Machine-learning estimates, not calculations

Calculations on a complex of gallium replacing silicon and a vanadium interstitial in 4H-silicon carbide with ML-estimated HSE (remark: shallow levels aren't counted) yield a transition level above valence band (+1/0) of 1.97 eV.
Calculations on interstitial nitrogen (N_i) diffusion in hafnia (#14) (monoclinic, -3 charge state) with surrogate r²SCAN yield a migration barrier of 2.07 eV.
With ML-estimated HSE, we obtain for a complex of hafnium replacing aluminum and an iron interstitial in theta-aluminum oxide (#12) (remark: shallow levels aren't counted) a transition level above valence band (+3/+2) of 1.41 eV.
Calculations on interstitial arsenic (As_i) diffusion in silicon (#227) (diamond-cubic, neutral) with estimated HSE yield a migration barrier of 0.31 eV.
With ML-predicted HSE, we obtain for a complex of sodium replacing aluminum and strontium replacing aluminum in w-aluminum nitride a binding energy (positive if they attract) (Na_Al(-2) + Sr_Al(-1) → Na_Al–Sr_Al(-3)) of -0.77 eV.
With estimated HSE, we obtain for a complex of sulfur replacing oxygen and a beryllium interstitial in monoclinic zirconium dioxide a binding energy (positive if they attract) (between neutral defects) of 0.37 eV.
Calculations on Be on In's site next to Mo on In's site in bixbyite In2O3 (Ia-3) with ML-estimated HSE yield a binding energy (positive if they attract) (Be_In(-1) + Mo_In(+2) → Be_In–Mo_In(+1)) of 1.04 eV.